ML estimates for real and hypothetical materials

Calculations on amorphous W48Al35Hf17 oxide with ML-r²SCAN+rVV10 (remark: a learned potential made the glass) yield an E of 60 GPa.